SrScHBr2Cl2 (P3m1) / ML-r2SCAN + spin-orbit coupling / valence spin splitting: 13.23 meV
La3Gd5O12 (I212121) / ML-r2SCAN shifted to the HSE06 gap / refractive index at long wavelengths: 1.95
monoclinic Ge2Si5H2 (No. 6) / ML-DFT (r2SCAN) / vibrational free energy (200 K): 75.1 meV/atom
hexagonal NbN(10-10) grown on Ba4As2O(110) / ML-r2SCAN+rVV10 / interface dipole: 3.19 eV
PdCrTe4 (C2/m) / ML-DFT (r2SCAN) / unscreened plasma energy of free electrons: 3.22 eV
Ca2Mg5Ti8O22F2 (C2/m) / ML-DFT (r2SCAN) / vibrational free energy (600 K): -26 meV/atom
cubic TaIrSb (No. 216) / ML-DFT (r2SCAN) / interband ε2 (5 eV): 15.4
Pm-3m Ba3SnO(100) on R3c BiAlO3(11-20) / ML-r2SCAN+rVV10 / interface dipole: -1.64 eV